Rough figures, taken from calculations and perturbed at random.

Note on Ga incorporated on Ge or Si sites at the boundary between the Ge layer and the underlying Si(110) (1.59 x 10^14 cm^-2): interface segregation energy E_seg with respect to bulk Si with approximate r²SCAN is about -0.5 eV.
Turning to F as an interstitial at the interface of AlAs on GaAs(001) (1.56×10¹⁴ per cm²), the approximate HSE06 segregation energy E_seg from the GaAs interior amounts to about -0.83 eV.
For the interface segregation energy E_seg with respect to bulk Si of substitutional N on Ge or Si sites at the Si0.5Ge0.5/Si(111) interface (1.95 x 10^14 cm^-2) (remark: another sort of site lies lower; the alloy is an ordered stand-in), approximate r²SCAN yields about -0.2 eV.
Result for Cu as an interstitial at the interface of Al0.25Ga0.75N on GaN(0001) (0.95×10¹⁴ per cm²), approximate r²SCAN level, segregation energy E_seg from the Al0.25Ga0.75N interior: -0.1 eV.
The interface segregation energy E_seg with respect to bulk Si that approximate HSE06 assigns to F_i at the Si/Si0.75Ge0.25(001) heterointerface (1.66 x 10^14 cm^-2) (remark: the alloy is an ordered stand-in) is about 0.0 eV.
We report the approximate HSE06 segregation energy E_seg from the In0.25Ga0.75As interior for Sc in place of Ga or In at the interface of In0.25Ga0.75As on GaAs(001) (1.56×10¹⁴ per cm²) as 0.06 eV.
For the Si0.5Ge0.5/Ge(001) heterojunction with Cu incorporated interstitially at the interface (0.78 x 10^14 cm^-2) (remark: another sort of site lies lower; the alloy is an ordered stand-in), approximate r²SCAN gives the segregation energy E_seg from the Si0.5Ge0.5 interior as about 0.05 eV.
Checked the approximate r²SCAN segregation energy E_seg from the InP interior for Al- or In-site Mg at the In0.5Al0.5As-on-InP(001) interface (0.72 x 10^14 cm^-2) and got about 0.0 eV.
The approximate HSE06 data give the interface segregation energy E_seg with respect to bulk Si for substitutional C on Ge or Si sites at the Si0.5Ge0.5/Si(110) interface (1.19 x 10^14 cm^-2) (remark: the alloy is an ordered stand-in) as -0.08 eV.
For a system consisting of the Si0.75Ge0.25/Si(001) heterojunction with H incorporated interstitially at the interface (1.69 x 10^14 cm^-2) (remark: the alloy is an ordered stand-in), the approximate HSE06 interface segregation energy E_seg with respect to bulk Si is -0.04 eV.
As for Mg in place of Ge or Si at the interface of Si0.5Ge0.5 on Ge(001) (0.78×10¹⁴ per cm²) (remark: the alloy is an ordered stand-in), the segregation energy E_seg from the Si0.5Ge0.5 interior with approximate r²SCAN comes out at -0.42 eV.
With the approximate r²SCAN functional, the interface segregation energy E_seg with respect to bulk Ge for C incorporated on Ge or Si sites at the boundary between the Ge layer and the underlying Si(001) (1.69 x 10^14 cm^-2) works out to about -0.4 eV.
Note on substitutional Pb on Ge or Si sites at the Si0.75Ge0.25/Si(001) interface (1.69 x 10^14 cm^-2) (remark: the alloy is an ordered stand-in): interface segregation energy E_seg with respect to bulk Si with approximate HSE06 is about 0.00 eV.
Method: approximate r²SCAN; property: segregation energy E_seg from the In0.5Ga0.5P interior; structure: Ga- or In-site Ge at the In0.5Ga0.5P-on-GaAs(001) interface (0.78 x 10^14 cm^-2); value: about -0.16 eV.
